Estimates, from a fitted model

# ML-estimated bulk modulus [gigapascals]; ML-estimated volume per atom [Å³]; ML-estimated heat of formation [eV/atom]; ML-estimated Debye temperature [K]
Si3CuP4: 99 18.15 -0.28 521
KGaSiO4: 55 14.71 -2.7 414
Fe0.8Co0.2F2: 98 11.97 -2.5 420
SrMg2Bi2: 36.5 31.6 -0.68 225
NaLiTa2P2O11: 77 12.64 -2.8 446
Ce0.67Gd0.33: 25.1 33.5 -0.08 141
Pd2Mo3O (P4132): 293 13.60 -0.46 379
RbEu(FeSi)4: 71 17.96 -0.34 332